Estimated by a model fitted to DFT

monoclinic hafnium dioxide (space group P21/c, monoclinic), nitrogen-copper pair (N_i–Cu_i) | ML-HSE06 | binding energy for Cu_i^•• + N_i^•• -> (Cu_i-N_i)^•••• (positive means attraction) -0.54 eV
3C-SiC (space group F-43m), Te on C's site next to a vacancy of Si | surrogate HSE06 (remark: shallow levels aren't counted) | trap level Et − Ev (+1/0) 1.52 eV